Estimates, from a fitted model

# ML-estimated Debye temperature θ_D [K]; ML-estimated hardness [GPa]
BaInSiO3 300 5.9
Ba0.92Ni4Sb6.6Sn5.4 269 5.2
Cd₀.₇₅Mg₀.₂₅Te 164 0.88
Fe₂KS₄Se₂Y₂ 242 2.24
HfMnNbVZr 267 5.6
In₀.₇₇Sn₀.₂₃ 115 0.295
BaAl0.57Fe0.43F5 339 3.25
CrSnSe3 (R-3) 211 2.39
V₀.₂₉Nb₀.₇₁ 288 2.19
AlF₂Sn 274 2.69
Li₀.₉₉Au₀.₀₁ 289 0.083
Nb4FeGe 416 10.6
In₂Sb 135 1.00
AlGeTi 476 5.7
SiTa₂V₃ 406 13.2
AlTe₁₃ 151 1.00